Estimated by a model fitted to DFT

Compound & Theory & Remark & Work of separation [J/m²] \\
\hline
Mo$_3$B$_2$(100)/TaN(10-10) (P-62m) & surrogate r2SCAN+rVV10 & - & 4.49 \\
K(110)/CaF$_2$(110) interface & surrogate r2SCAN+rVV10 & this method failed a lab check: a work of adhesion's change between two substrates & 0.39 \\
YPO$_4$(110)/BaCu$_2$O$_2$(100) & surrogate r2SCAN+rVV10 & - & 0.72 \\
Fd-3m YPt2(110) on Fm-3m Rb2S(110) & surrogate r2SCAN+rVV10 & this method failed a lab check: work of separation & 1.09 \\
Cu$_3$Al(100)/Mn$_2$Au(001) & surrogate r2SCAN+rVV10 & - & 2.68 \\
PaAs$_2$(001)/AgScO$_2$(01-12) & surrogate r2SCAN+rVV10 & this method failed a lab check: work of separation & 1.48 \\
I4/mmm In(110) on Fm-3m VH2(111) & surrogate r2SCAN+rVV10 & - & 1.19 \\
Co$_2$MnSi(111)/NaCl(100) & surrogate r2SCAN+rVV10 & this method failed a lab check: work of separation & 0.5 \\